Calculated results with some random noise added

compound & symmetry & system & theory & ΔEm for 3D migration [eV] \\
\hline
cubic elemental silicon & Fd-3m, cubic & Ca_i migration, diamond-cubic, q = +2 & approximate DFT (r2SCAN) & 2.04 \\